Properties predicted by machine learning for known or invented materials

Calculations on Ba4 Mg1 S5 [P3m1] with ML-DFT (r2SCAN) yield a hydrostatic charge coefficient d_h (absolute value) of 3.97 pC/N.

Calculations on Cu1 Nd2 Pt3 [P4mm] with ML-DFT (r2SCAN) yield a C44 of 34.3 GPa.

With ML-DFT (r2SCAN), we obtain for Cu1 In1 Sc1 [Pnma] a reflectivity (633 nm) of 53.4 %.

Calculations on Ca2 Ir1 Pt3 Sn4 [Cmmm] with ML-DFT (r2SCAN) yield an average interband dielectric loss factor ε″ over the 800–2500 nm band of 37.9.

Calculations on Cu1 O7 Sr2 Th2 [P-421m] with ML-DFT (r2SCAN) yield a MFA critical temperature T_c of 159 K.

Calculations on La6 Mg2 O19 S2 Sr6 [P-1] with ML-DFT (r2SCAN) yield a predicted minimum direct energy gap of 2.32 eV.

With ML-DFT (r2SCAN), we obtain for Te2 Ti6 V1 [P-62m] a vibrational contribution to the free energy at 50 K of 34.4 meV/atom.

Calculations on Ge1 Te2 Zn1 [I-42d] with ML-DFT (r2SCAN) yield a hole Fröhlich parameter α_h of 0.38.

With ML-DFT (r2SCAN), we obtain for Mn3Cr4Fe18B8 [P-43m] a wavelength of the dip in R(λ) of 478 nm.

Calculations on Na1 Sb1 Se2 [C2/c] (temp. 300 K) with ML-DFT (r2SCAN) yield a median heat-carrier MFP of 11.8 nm.

With ML-DFT (r2SCAN), we obtain for Rb3Ag2NiF9 [P-3m1] a V/N of 15.7 Å³/atom.

Calculations on Ca2 N1 P1 Zn1 [P21/m] with ML-r2SCAN+rVV10 yield a v_m of 3.99 km/s.